Surrogate-model predictions for materials that may not exist (not simulated directly)

We ran ML-r2SCAN+rVV10 with HSE06 band edges on C on As's site in Ba3As14 (P21/c) (in the growth that favours it most) (remark: further charges may be stable) and found that its defect formation energy at mid-gap is 2.6 eV.
We ran an ML model of the study of a defect (r2SCAN+rVV10, against HSE06's band edges) on interstitial H in Rb2Hg2PdCl8 (C2/m) (remark: further charges may be stable) and found that its mid-gap defect formation energy in the most favourable chemical-potential limit is 1.2 eV.
When a vacancy on the gallium sublattice in ordered Ga0.25Al0.75N (Pm) (under the most favorable growth conditions for the defect) is calculated with ML-r2SCAN with HSE06 band edges (remark: further charges may be stable), the defect formation energy at mid-gap is 6.9 eV.
We ran ML-r2SCAN with HSE06 band edges on an aluminum-on-tin substitution in SnGe6Se8 (R-3) (under the most favorable growth conditions for the defect) (remark: further charges may be stable) and found that its defect formation energy at mid-gap is 0.3 eV.
When a vacancy on the oxygen sublattice in Pb4Hf3TiO12 (P1) (under the most favorable growth conditions for the defect) is calculated with ML-r2SCAN with HSE06 band edges (remark: further charges may be stable), the defect formation energy at mid-gap is 0.9 eV.
We ran an ML model of the study of a defect (r2SCAN+rVV10, against HSE06's band edges) on Ag on Zn's site in CdZnTe2 (I-42d) (remark: further charges may be stable) and found that its mid-gap defect formation energy in the most favourable chemical-potential limit is 0.1 eV.
We ran ML-r2SCAN with HSE06 band edges on a copper-on-calcium substitution in CaSO4 (Cmcm) (under the most favorable growth conditions for the defect) (remark: further charges may be stable) and found that its defect formation energy at mid-gap is 0.4 eV.
When a nitrogen-on-tellurium substitution in ZnTe (P6_3mc) (under the most favorable growth conditions for the defect) is calculated with ML-r2SCAN+rVV10 with HSE06 band edges (remark: further charges may be stable), the defect formation energy at mid-gap is 1.5 eV.
When Be vacancy in BeSi3Ag2SnTe12S (P3) (in the growth that favours it most) is calculated with ML-r2SCAN+rVV10 with HSE06 band edges (remark: further charges may be stable), the defect formation energy at mid-gap is 0.4 eV.
When a terbium-on-bismuth substitution in Bi2Ge2Se5 (P-3m1) is calculated with an ML model of the study of a defect (r2SCAN+rVV10, against HSE06's band edges) (remark: further charges may be stable), the mid-gap defect formation energy in the most favourable chemical-potential limit is 0.2 eV.
We ran ML-r2SCAN with HSE06 band edges on a potassium interstitial defect in Zn3Se2S (Cc) (under the most favorable growth conditions for the defect) (remark: further charges may be stable) and found that its defect formation energy at mid-gap is 2.7 eV.
We ran ML-r2SCAN+rVV10 with HSE06 band edges on an aluminum-on-magnesium substitution in ordered Mg0.25Cd0.75Te (I-42m) (under the most favorable growth conditions for the defect) (remark: further charges may be stable) and found that its defect formation energy at mid-gap is -0.2 eV.
We ran ML-r2SCAN with HSE06 band edges on Au on Zn's site in ZnGa2SiAs4 (I-42m) (in the growth that favours it most) (remark: further charges may be stable) and found that its defect formation energy at mid-gap is 0.6 eV.
We ran ML-r2SCAN with HSE06 band edges on a selenium-on-sulfur substitution in gudmundite (FeSbS) (under the most favorable growth conditions for the defect) (remark: further charges may be stable) and found that its defect formation energy at mid-gap is 0.2 eV.
When F on O's site in Bi2O3 (Pccn) (in the growth that favours it most) is calculated with ML-r2SCAN with HSE06 band edges (remark: further charges may be stable), the defect formation energy at mid-gap is -0.4 eV.
When interstitial Ti in CaTiS3 (Pnma) (in the growth that favours it most) is calculated with ML-r2SCAN with HSE06 band edges (remark: further charges may be stable), the defect formation energy at mid-gap is -0.5 eV.
When molybdenum on the yttrium site in RbYMo2O8 (Pbcn) (under the most favorable growth conditions for the defect) is calculated with ML-r2SCAN with HSE06 band edges (remark: further charges may be stable), the defect formation energy at mid-gap is 0.4 eV.
When a gold-on-aluminum substitution in Al2O3 (C2/m) is calculated with an ML model of the study of a defect (r2SCAN, against HSE06's band edges) (remark: further charges may be stable), the mid-gap defect formation energy in the most favourable chemical-potential limit is 3.2 eV.
We ran ML-r2SCAN with HSE06 band edges on a vacancy on the oxygen sublattice in Ca3InGaO6 (R3m) (under the most favorable growth conditions for the defect) (remark: further charges may be stable) and found that its defect formation energy at mid-gap is 0.3 eV.
When a nitrogen-on-oxygen substitution in AlOCl (Pnma) (under the most favorable growth conditions for the defect) is calculated with ML-r2SCAN+rVV10 with HSE06 band edges (remark: further charges may be stable), the defect formation energy at mid-gap is 1.4 eV.
We ran ML-r2SCAN with HSE06 band edges on a vacancy on the oxygen sublattice in SrCaPdO3 (Imm2) (under the most favorable growth conditions for the defect) (remark: further charges may be stable) and found that its defect formation energy at mid-gap is 1.4 eV.
We ran ML-r2SCAN with HSE06 band edges on Te vacancy in CuMg2InTe4 (I-42m) (in the growth that favours it most) (remark: further charges may be stable) and found that its defect formation energy at mid-gap is 2.3 eV.
When a fluorine-on-oxygen substitution in Na3SbO3 (I-43m) (under the most favorable growth conditions for the defect) is calculated with ML-r2SCAN with HSE06 band edges (remark: further charges may be stable), the defect formation energy at mid-gap is 1.4 eV.
When interstitial F in In6AsP5 (P3m1) is calculated with an ML model of the study of a defect (r2SCAN+rVV10, against HSE06's band edges) (remark: further charges may be stable), the mid-gap defect formation energy in the most favourable chemical-potential limit is 0.8 eV.